MnCuAuGa in F-43m, No. 216
functional: ML-r²SCAN
longitudinal sound speed: 3.8 km/s

LaZnAl in Pnma, No. 62
functional: ML-r²SCAN
longitudinal sound speed: 4.5 km/s

Zr3CoPt2C in Fd-3m
functional: ML-r²SCAN
longitudinal sound speed: 5.3 km/s

Mn4GePo8 in R-3m, No. 166
functional: ML-r²SCAN
longitudinal sound speed: 2.6 km/s

YbTe3O8 in P-1, No. 2
functional: ML-r²SCAN
longitudinal sound speed: 3.7 km/s

Ba4SnSb4 in P42/nmc, No. 137
functional: ML-r²SCAN+rVV10
longitudinal sound speed: 3.2 km/s

Gd3Si2O6H5 in C2/m, No. 12
functional: ML-r²SCAN
longitudinal sound speed: 5.2 km/s

YMn4In8 in I4/mmm, No. 139
functional: ML-r²SCAN
longitudinal sound speed: 3.8 km/s